Machine-learning estimates, not calculations

According to estimated r2SCAN+rVV10, Pnma HfSi(210) on P42/nmc HfO2(001) (remark: this method failed a lab check: work of separation) has a work per unit area to separate the interface into two free surfaces of 1.77 J/m². According to estimated r2SCAN+rVV10, Ti5Si3 (0001) [P6_3/mcm]/MgBr2 (0001) [P-3m1] (remark: this method failed a lab check: work of separation) has a work per unit area to separate the interface into two free surfaces of 0.54 J/m². According to estimated r2SCAN+rVV10, V (110) [Im-3m]/Re (10-11) [P6_3/mmc] has a work per unit area to separate the interface into two free surfaces of 6.32 J/m². According to estimated r2SCAN+rVV10, Ba3P4 (100) [Fdd2]/SnS2 (0001) [P-3m1] has a work per unit area to separate the interface into two free surfaces of 0.61 J/m². According to estimated r2SCAN+rVV10, LaCuO2 (01-12) [R-3m]/GaSb (100) [F-43m] has a work per unit area to separate the interface into two free surfaces of 0.86 J/m². At the estimated r2SCAN+rVV10 level, LaZn5 (10-10) [P6/mmm]/Tm (10-10) [P6_3/mmc] shows a work per unit area to separate the interface into two free surfaces of 2.87 J/m². According to estimated r2SCAN+rVV10, ScAlN2 (010) [Pmc2_1] [wurtzite (10-10)]/MgBr2 (0001) [P-3m1] has a work per unit area to separate the interface into two free surfaces of 0.46 J/m². At the estimated r2SCAN+rVV10 level, Hf (0001) [P6_3/mmc]/PbBr2 (001) [Pnma] (remark: this method failed a lab check: work of separation) shows a work per unit area to separate the interface into two free surfaces of 1.83 J/m². According to estimated r2SCAN+rVV10, Pd4S (100) [P-42_1c]/ZnF2 (100) [P4_2/mnm] (remark: this method failed a lab check: work of separation) has a work per unit area to separate the interface into two free surfaces of 0.65 J/m². At the estimated r2SCAN+rVV10 level, Hf2S (0001) [P6_3/mmc]/Bi2Te2S (0001) [R-3m] (remark: this method failed a lab check: work of separation) shows a work per unit area to separate the interface into two free surfaces of 1.81 J/m². According to estimated r2SCAN+rVV10, V6Si5 (011) [Ibam]/YIr2 (110) [Fd-3m] has a work per unit area to separate the interface into two free surfaces of 4.31 J/m². At the estimated r2SCAN+rVV10 level, Pm-3m Fe4N(110) on Im-3m Mo(111) shows a work per unit area to separate the interface into two free surfaces of 4.86 J/m². At the estimated r2SCAN+rVV10 level, LiGa (100) [Fd-3m]/Ni3P (100) [I-4] shows a work per unit area to separate the interface into two free surfaces of 2.92 J/m². According to estimated r2SCAN+rVV10, Mo-terminated SrMoO3 (001) (cubic perovskite type) with a Ni (111) overlayer (remark: this method has passed no lab check, and failed one on pairs that react) has a reversible work per unit area to separate the interface into two free surfaces of 2.48 J/m². According to estimated r2SCAN+rVV10, HfIr3 (111) [Pm-3m]/YPt3 (111) [Pm-3m] has a work per unit area to separate the interface into two free surfaces of 4.96 J/m². At the estimated r2SCAN+rVV10 level, AlF3 (01-12) [R-3c]/OsAl2 (001) [I4/mmm] shows a work per unit area to separate the interface into two free surfaces of 0.68 J/m². At the estimated r2SCAN+rVV10 level, Cs (100) [Im-3m]/Cu (100) [Fm-3m] shows a work per unit area to separate the interface into two free surfaces of 1.03 J/m². According to estimated r2SCAN+rVV10, Ir3Si (001) [I4/mcm]/CoSn2 (101) [I4/mcm] has a work per unit area to separate the interface into two free surfaces of 3.48 J/m². At the estimated r2SCAN+rVV10 level, Ca3GeO (121) [Imma]/Ca3SiO (001) [Pnma] shows a work per unit area to separate the interface into two free surfaces of 2.04 J/m². At the estimated r2SCAN+rVV10 level, Cmcm NbB(001) on Fm-3m CoSi2(111) shows a work per unit area to separate the interface into two free surfaces of 3.44 J/m². At the estimated r2SCAN+rVV10 level, Ir3Si4 (100) [Pnma]/PtP2 (100) [Pa-3] (remark: this method failed a lab check: work of separation) shows a work per unit area to separate the interface into two free surfaces of 2.73 J/m². At the estimated r2SCAN+rVV10 level, WSi-terminated W5Si3 (110) (W5Si3 type) with a Cu (001) overlayer (remark: this method has passed no lab check, and failed one on pairs that react) shows a reversible work per unit area to separate the interface into two free surfaces of 3.94 J/m². According to estimated r2SCAN+rVV10, LaH2 (111) [Fm-3m]/TiSe (10-10) [P6_3/mmc] has a work per unit area to separate the interface into two free surfaces of 1.21 J/m². According to estimated r2SCAN+rVV10, Hf3Ge2 (100) [P4/mbm]/Cu2ZnSiS4 (010) [Pmn2_1] (remark: this method failed a lab check: work of separation) has a work per unit area to separate the interface into two free surfaces of 1.99 J/m².